Values estimated by a neural network for real and hypothetical materials.

With an ML model of a dielectric-dependent hybrid + SOC, we obtain for the PbZr0.25Ge0.75O3/KTaO3 heterojunction grown on PrScO3(001) (remark: this method failed a lab check) an electron barrier from the first layer into the second layer of -0.03 eV.
Calculations on BaNa2SnGe2Se3S4 in P-1, No. 2 (at 300 K) with ML-r²SCAN yield a lattice thermal conductivity κ_pure of isotopically pure material of 0.52 W/m-K.
Calculations on a Pt/Ga2AsSb(001) Schottky contact with ML-r²SCAN yield an areal energy density of the interface of -1.22 J/m².
With ML-r²SCAN, we obtain for SrCu2GaS4 in I-42m, No. 121 a plasma energy ħω_p of 1.91 eV.
Calculations on β-Al0.75In0.25GaO3/β-Al0.75Ga1.25O3 on β-Al0.5Ga1.5O3(010) with an ML model of a dielectric-dependent hybrid + SOC (remark: this method failed a lab check) yield an electron barrier from the first layer into the second layer of 0.30 eV.
Calculations on the In0.6875Ga0.3125P/CdS0.125Se0.875 heterojunction grown on AlAs0.9375Sb0.0625(001) with ML-HSE06 + SOC (remark: this method failed a lab check) yield an electron barrier from the first layer into the second layer of -0.55 eV.
Calculations on Ba2Bi2Se5 in Ima2 with ML-DD-RSH-CAM with spin-orbit coupling yield an estimated VBM–CBM gap of 0.91 eV.
With ML-r²SCAN+rVV10, we obtain for monolayer PtSe2 contacted by In(001) an unrelaxed work of separation W_sep of 0.51 J/m².
With ML-r²SCAN+rVV10, we obtain for ordered Cs0.5K0.5Se(001) in Pmmn, No. 59 a γ_surf of 0.23 J/m².
Calculations on a hafnium-site vacancy in Na5HfAs3 in P21/c, No. 14 (in the growth that favours it most) with ML-r²SCAN+rVV10 with HSE06 band edges (remark: further charges may be stable) yield a defect formation enthalpy with the Fermi energy at midgap of 1.78 eV.
With ML-r²SCAN+rVV10 with HSE06 band edges, we obtain for CdF2(110) (fluorite type) covered by Pb(111) an electron injection barrier of 0.54 eV.
With ML-r²SCAN, we obtain for a largely disordered AuHf gate electrode on a-Al2O3 (remark: a learned potential made the glass; this method failed a lab check) a Φm,eff of 3.76 eV.
With ML-r²SCAN, we obtain for Zr3TiSn7As6O33 in Pm, No. 6 a static dielectric constant κ of 17.7.
Calculations on Cs2Cd3F8 in C2/m, No. 12 (at 300 K) with ML-r²SCAN yield a lattice thermal conductivity κ_pure of isotopically pure material of 1.19 W/m-K.
With ML-r²SCAN, we obtain for ScHfPd6 in Fm-3m, No. 225 a room-temperature resistivity of 8.8 μΩ·cm.
Calculations on amorphous Ge17Ta6Te69S8 with ML-r²SCAN with HSE06's shift (remark: a learned potential made the glass; this method failed a lab check) yield an estimated E_Tauc of 0.69 eV.
With ML-r²SCAN, we obtain for Sr2Bi7Te2P6O22 in Cc a me* of 2.31 m_0.
With ML-r²SCAN, we obtain for RbMn(HSO3)2Cl in P2/c, No. 13 a me* of 7.9 m_0.
With ML-r²SCAN, we obtain for LaIrPtGa2 in P4/nmm, No. 129 a plasma energy ħω_p of 4.01 eV.
Calculations on Li2Pt(OH)6 in P-3, No. 147 with ML-HSE yield a high-frequency relative permittivity of 3.10.
Calculations on Li3O4 in I-43m, No. 217 with ML-r²SCAN yield a bulk modulus B0 of 57 GPa.
With ML-r²SCAN, we obtain for Si3As2P2Rh in Cmc21, No. 36 a formation energy from the elements of -0.24 eV/atom.
With ML-r²SCAN+rVV10 with HSE06 band edges, we obtain for tetragonal AgYTe2(100) grown on orthorhombic SrCO3(001) a hole barrier from the film into the substrate of 0.53 eV.
Calculations on lithium at the zinc position in ZnAlSbTe in R3m, No. 160 (in the growth that favours it most) with ML-r²SCAN+rVV10 with HSE06 band edges (remark: further charges may be stable) yield a defect formation enthalpy with the Fermi energy at midgap of 0.11 eV.